A fitted model's guesses for known or invented materials

- Ba2CoLa8 (C2/m): ML-DFT (r2SCAN) bulk resistivity times mean free path along the axis where the product is largest 48 ×10⁻¹⁶ Ω m²